| Formula | Symmetry | System | Method | Remark | Result |
|---|---|---|---|---|---|
| ZrB12/InAs(001) stack | - | - | ML-r²SCAN with HSE06 band edges | this method failed a lab check | electron barrier height -0.49 eV |
| glassy As0.45Sc0.31S0.24 | - | - | ML-r²SCAN with HSE06's shift | a learned potential made the glass; this method failed a lab check | predicted Tauc gap energy ET 1.88 eV |
| (111) Cs3Zn2VS6 surface | C2/c, No. 15 | - | ML-r²SCAN+rVV10 | - | surface formation energy 0.27 J m-2 |
| Pr3Cu4B8Ir12 | P42/n, No. 86 | - | ML-r2SCAN meta-GGA | - | resistivity ρ at 300 K 53 μΩ·cm |
| LaS/Si(001) stack, with interfacial Ag | - | - | ML-r²SCAN with HSE06 band edges | this method failed a lab check | electron barrier height 0.46 eV |
| (001) Cs2Be3Se4 surface | Fmmm, No. 69 | - | ML-r2SCAN meta-GGA | - | valence band maximum below the vacuum level 3.04 eV |
| BeB2S4 | P42/m, No. 84 | temperature: 300 | ML-r2SCAN meta-GGA | - | isotopically pure average lattice thermal conductivity at 300 K (r2SCAN, BTE) 29.7 W/m-K |
| (103) Zr2MnIr surface | P4/mmm, No. 123 | - | ML-RPBE | - | energy of nitrogen adsorption with the revised Perdew–Burke–Ernzerhof (RPBE) functional -1.98 eV |